Learned estimates of DFT results for known or invented materials (not first-principles results)

Compound  Symmetry  Case  Functional  Remark  Result
amorphous Si61Co24Fe15 oxynitride with 35% N  -  -  ML-r2SCAN with HSE06's shift  a learned potential made the glass; this method failed a lab check  estimated Tauc gap energy E$_T$ 3.80 eV
P4/nmm PbBrF (001)/I4/mmm Ba$_2$HfS$_4$ (001) heterojunction  -  -  ML-r2SCAN+rVV10 with HSE06 band edges  -  band offset VBM(PbBrF) − VBM(Ba$_2$HfS$_4$) -1.89 eV
orthorhombic K2 Se3 Zr1(130) surface  Cmc2$_1$, orthorhombic  from the bulk band edges  ML-DFT-r2SCAN  -  ionization potential (IP) 4.63 eV
Pm-3m NdHg (111) deposited on F-43m NbFeSb (110)  -  -  ML-r2SCAN+rVV10 with HSE06 band edges  this method failed a lab check; 4f levels left out  barrier height Φ$_{Bn}$ 0.61 eV
tetragonal Ag1 Ga6 Nb1 S6 Si1  P-4m2, tetragonal  -  ML-r2SCAN+rVV10  -  plasma frequency 1.64 eV
SrCuTaO6  Fdd2  -  ML-r2SCAN and HSE06  -  ion-clamped dielectric constant 4.82
Fm-3m ZrO$_2$ (110) on top of P4$_2$/mnm CrO$_2$ (100)  -  -  ML-r2SCAN+rVV10  this method failed a lab check  work of separation 1.40 J m⁻²
cubic Ir2 U1 Zn20(111) surface  Fd-3m, cubic  -  ML-DFT (LDA)  -  specific surface energy 1.51 J m⁻²
monoclinic Ca7 O32 Ra1 W8  C2, monoclinic  -  ML-DFT-r2SCAN  -  K$_0$ 82 GPa
Mn2GeS3  Imm2  Mn and Ge on each other's sites, charge: 0  ML-DFT-r2SCAN  -  ΔE for site exchange of a nearby atom pair 0.38 eV
triclinic dimagnesium diphosphate  P-1, triclinic  magnesium–phosphorus anti-site defect pair, charge: 0  ML-DFT-r2SCAN  -  ΔE for site exchange of a nearby atom pair 4.38 eV
cubic copper niobium sulfide  P-43m, cubic  native copper interstitial (Cu$_{\mathrm{i}}$)  ML-r2SCAN with HSE06 band edges  further charges may be stable  charge-state transition level (+1/0) referenced to the VBM 2.03 eV
monoclinic guanidinium tribromocadmate  C2/c, monoclinic  -  ML-r2SCAN+rVV10  -  CBM effective mass 0.49 m_e
monoclinic Os1 Sc2 Si2(001) surface  C2/m, monoclinic  -  ML-DFT-r2SCAN  -  electron work function 3.78 eV
orthorhombic As3 Au2 Pd1 Sb1 U1  Pmm2, orthorhombic  -  ML-DFT-r2SCAN  -  estimated bandgap 0.00 eV
hexagonal Cr2 O10 Pa1 Rb1 Ti1  P6$_3$/m, hexagonal  -  ML-DFT-r2SCAN  -  formation energy -2.67 eV/atom